Neural-network predictions for real and hypothetical materials (not first-principles results):

ML-r2SCAN+rVV10 predicts that HgCd6Te7 (P-1) (at 300 K) has an isotopically pure lattice thermal conductivity of 1.0 W/(m K).

ML-r2SCAN gives monoclinic Mo2NbY5O16 (P2/c) (at 300 K) an isotopically pure lattice thermal conductivity of 2.3 W/(m K).

ML-r2SCAN gives triclinic SiTeAsSe (P1) a mean lattice thermal conductivity with one isotope of each element at 300 K by the Boltzmann equation in r2SCAN of 2.4 W/(m K).

ML-r2SCAN+rVV10 predicts that orthorhombic Mg3TeO2 (Fdd2) has a mean lattice thermal conductivity with one isotope of each element at 300 K by the Boltzmann equation in r2SCAN of 6 W/(m K).

ML-r2SCAN gives monoclinic SnZn31O16S16 (C2) a mean lattice thermal conductivity with one isotope of each element at 300 K by the Boltzmann equation in r2SCAN of 5 W/(m K).

ML-r2SCAN gives triclinic SrCa2Sn2H18Pt (P-1) (temperature: 300) a mean lattice thermal conductivity with one isotope of each element at 300 K by the Boltzmann equation in r2SCAN of 1.2 W/(m K).

ML-r2SCAN+rVV10 gives orthorhombic Bi2Se2S (Immm) (at 300 K) an isotopically pure lattice thermal conductivity of 1.8 W/(m K).

ML-r2SCAN predicts that triclinic Hg2Al8SbAs7S2 (P-1) (at 300 K) has an isotopically pure lattice thermal conductivity of 3 W/(m K).

ML-r2SCAN predicts that orthorhombic HfTl2SiS4 (Fmm2) (at 300 K) has an isotopically pure lattice thermal conductivity of 0.8 W/(m K).

ML-r2SCAN predicts that tetragonal SnHfO4 (I-4m2) (temperature: 300) has a mean lattice thermal conductivity with one isotope of each element at 300 K by the Boltzmann equation in r2SCAN of 23 W/(m K).

ML-r2SCAN+rVV10 gives rhombohedral CuCa2O2Br (R-3m) (at 300 K) an isotopically pure lattice thermal conductivity of 7 W/(m K).

ML-r2SCAN predicts that trigonal Mg4V2O9 (P-3c1) (at 300 K) has an isotopically pure lattice thermal conductivity of 5 W/(m K).

ML-r2SCAN gives hexagonal lithium zinc antimonide (P63/mmc) a mean lattice thermal conductivity with one isotope of each element at 300 K by the Boltzmann equation in r2SCAN of 2.3 W/(m K).

ML-r2SCAN+D4 predicts that tetragonal Si3Ge2Se2 (P-4m2) (temperature: 300) has a mean lattice thermal conductivity with one isotope of each element at 300 K by the Boltzmann equation in r2SCAN of 25 W/(m K).

ML-r2SCAN+rVV10 predicts that MoB3As5 (P63mc) has a mean lattice thermal conductivity with one isotope of each element at 300 K by the Boltzmann equation in r2SCAN of 92 W/(m K).

ML-r2SCAN gives LiPN2 (I-42d) (temperature: 300) a mean lattice thermal conductivity with one isotope of each element at 300 K by the Boltzmann equation in r2SCAN of 48 W/(m K).

ML-r2SCAN predicts that triclinic Ru2MgGd5Tb2BaO17 (P-1) (at 300 K) has an isotopically pure lattice thermal conductivity of 2.8 W/(m K).

ML-r2SCAN predicts that orthorhombic Zn2Be4Mg3Se6S3 (Cmc21) (temperature: 300) has a mean lattice thermal conductivity with one isotope of each element at 300 K by the Boltzmann equation in r2SCAN of 11 W/(m K).

ML-r2SCAN predicts that cubic AgLa2Sb3O11 (Pn-3) (temperature: 300) has a mean lattice thermal conductivity with one isotope of each element at 300 K by the Boltzmann equation in r2SCAN of 2.1 W/(m K).

ML-r2SCAN predicts that triclinic WZrLi2O6 (P-1) (at 300 K) has an isotopically pure lattice thermal conductivity of 4 W/(m K).

ML-r2SCAN+U gives triclinic VZrF6 (P-1) (at 300 K) an isotopically pure lattice thermal conductivity of 2.9 W/(m K).

ML-r2SCAN gives trigonal SbBO6Te (P31c) (at 300 K) an isotopically pure lattice thermal conductivity of 4 W/(m K).

ML-r2SCAN gives monoclinic RbKSbPO6 (P21/c) a mean lattice thermal conductivity with one isotope of each element at 300 K by the Boltzmann equation in r2SCAN of 1.0 W/(m K).

ML-r2SCAN+rVV10 gives hexagonal Nd4Cs4Se7S (P63/mmc) (at 300 K) an isotopically pure lattice thermal conductivity of 1.5 W/(m K).

ML-r2SCAN+rVV10 predicts that triclinic Hg2In11Rb3S17 (P-1) (at 300 K) has an isotopically pure lattice thermal conductivity of 0.5 W/(m K).

ML-r2SCAN predicts that monoclinic zirconium pyroarsenate (C2/c) (at 300 K) has an isotopically pure lattice thermal conductivity of 5 W/(m K).

ML-r2SCAN+rVV10 gives tetragonal ordered Mg0.5Zn0.5Te (I-42d) (at 300 K) an isotopically pure lattice thermal conductivity of 12 W/(m K).

ML-r2SCAN+rVV10 gives cubic BiAgSrBa (F-43m) (at 300 K) an isotopically pure lattice thermal conductivity of 0.8 W/(m K).

ML-r2SCAN+rVV10 gives orthorhombic TeF2Br2 (Immm) a mean lattice thermal conductivity with one isotope of each element at 300 K by the Boltzmann equation in r2SCAN of 1.1 W/(m K).

ML-r2SCAN predicts that monoclinic CuTh2P3O12 (C2/c) (temperature: 300) has a mean lattice thermal conductivity with one isotope of each element at 300 K by the Boltzmann equation in r2SCAN of 1.8 W/(m K).

ML-r2SCAN predicts that trigonal PdRb2C2 (P-3m1) (at 300 K) has an isotopically pure lattice thermal conductivity of 6 W/(m K).

ML-r2SCAN+rVV10 gives monoclinic ordered Ga0.75Al0.25N (Pm) a mean lattice thermal conductivity with one isotope of each element at 300 K by the Boltzmann equation in r2SCAN of 163 W/(m K).